Estimated by a model fitted to DFT

Crystal, Functional, Remark, Ideal work of separation [J/m^2]
film of Cr5B3(101) on LiF(100), ML-estimated r2SCAN+rVV10, this method failed a lab check: work of separation, 0.65
film of In(001) on ZnSe(110), ML-estimated r2SCAN+rVV10, this method failed a lab check: work of separation, 0.63
film of YScO3(100) on CuInO2(11-20), ML-estimated r2SCAN+rVV10, -, 1.49
P-6m2 NbN(10-10) on P212121 Ag2GeO3(010), ML-estimated r2SCAN+rVV10, this method failed a lab check: work of separation, 1.34
Cmc21 WP2(021) on I4/mmm WSi2(001), ML-estimated r2SCAN+rVV10, -, 2.22
film of BaAg5(11-21) on LiPb(11-20), ML-estimated r2SCAN+rVV10, -, 1.11
film of WB(112) on LaGa2(10-12), ML-estimated r2SCAN+rVV10, -, 2.66
film of ScSi(001) on LuRh2(111), ML-estimated r2SCAN+rVV10, -, 3.87
film of Fe(100) on Mg2V2O7(001), ML-estimated r2SCAN+rVV10, this method failed a lab check: work of separation, 1.44
Pm-3n V3Sb(110) on P-62m Pt2Ge(10-11), ML-estimated r2SCAN+rVV10, -, 5.09
Im-3m Fe(110) on Fm-3m Na2S(111), ML-estimated r2SCAN+rVV10, this method failed a lab check: work of separation, 0.42
Pm-3m YAg(110) on Pm-3m Cu3Au(111), ML-estimated r2SCAN+rVV10, -, 2.73
film of TbN(100) on RuSi(100), ML-estimated r2SCAN+rVV10, -, 2.75
P63/mmc SrCuAs(10-10) on Fddd SrN6(011), ML-estimated r2SCAN+rVV10, -, 0.51
film of GaAs(100) on LaScO3(001), ML-estimated r2SCAN+rVV10, -, 1.14
film of cubic CdSe(100) on RuSe2(100), ML-estimated r2SCAN+rVV10, -, 0.95
film of tetragonal ZrO2(100) on Gd3GaO6(110), ML-estimated r2SCAN+rVV10, -, 1.82
film of TiH2(101) on V(110), ML-estimated r2SCAN+rVV10, -, 3.76
film of PtS(100) on ZnGeP2(101), ML-estimated r2SCAN+rVV10, -, 1.47
film of BeS(110) on Nd2O3(0001), ML-estimated r2SCAN+rVV10, -, 1.15
P4/mmm FePt(001) on Pnma ZrPtGe(001), ML-estimated r2SCAN+rVV10, -, 4.31
Pm-3m RuAl(100) on P42/mnm MoO2(100), ML-estimated r2SCAN+rVV10, -, 2.69
film of Cu(100) on Sr3Sn2O7(100), ML-estimated r2SCAN+rVV10, this method failed a lab check: work of separation, 0.94
film of ScPt(110) on TiIr3(110), ML-estimated r2SCAN+rVV10, -, 4.34